Values estimated by a neural network for possibly hypothetical materials

Crystal & Space group & Case & Theory & Remark & Result \\
\hline
Y$_x$Bi$_{1-x}$InO$_3$ (x = 0.5)/KTa$_x$Nb$_{1-x}$O$_3$ (x = 0.25) heterojunction grown on BaTiO$_3$(001) & - & - & an ML model of a dielectric-dependent hybrid + SOC & this method failed a lab check & CBO (KTa$_{0.25}$Nb$_{0.75}$O$_3$ relative to Y$_{0.5}$Bi$_{0.5}$InO$_3$) -1.9 eV \\
monoclinic Ti$_2$MoTe$_4$ & C2/m & Te_Mo + Mo_Te antisite pair, charge: 0 & ML-r2SCAN & - & E$_f$ (close antisite pair) 4.6 eV \\
CdS0.6875Te0.3125/In0.5Al0.5As on GaSb(001) & - & - & ML-HSE06 + SOC & this method failed a lab check & CBO (In$_{0.5}$Al$_{0.5}$As relative to CdS$_{0.6875}$Te$_{0.3125}$) 0.2 eV \\
Au2S3 & P-1 & (001) surface, from the bulk band edges & ML-r²SCAN+rVV10 & - & ionization energy 5.6 eV \\